Predictions of a model fitted to DFT (not first-principles results):

1. interface of In0.1875Ga0.8125As0.625Sb0.375 with Ga0.125Al0.875As grown on GaAs(001): ML-HSE06+SOC (remark: this method failed a lab check) conduction band offset E_c(Al0.875Ga0.125As) − E_c(In0.1875Ga0.8125As0.625Sb0.375) 0.17 eV
2. tetragonal Zn3P2 (101)/orthorhombic Sb2Se3 (100): ML-r²SCAN+rVV10 with HSE06 band edges valence band offset E_v(Zn3P2) − E_v(Sb2Se3) 0.94 eV